At the ML-r2SCAN level, CsSr(BF<sub>4</sub>)<sub>3</sub> [Cm] shows an estimated least direct gap with spin-orbit coupling of 8.07 eV. According to ML-HSE06, RbPrSe<sub>4</sub> [Amm2] (remark: 4f levels left out) has an estimated least direct gap with spin-orbit coupling of 1.83 eV. According to ML-r2SCAN+rVV10, PtIr2(NH3)10Cl10 [C2/m] has an estimated least direct gap with spin-orbit coupling of 0.80 eV. According to ML-HSE06, LiCaVO<sub>4</sub> [P-6m2] has an estimated least direct gap with spin-orbit coupling of 5.18 eV.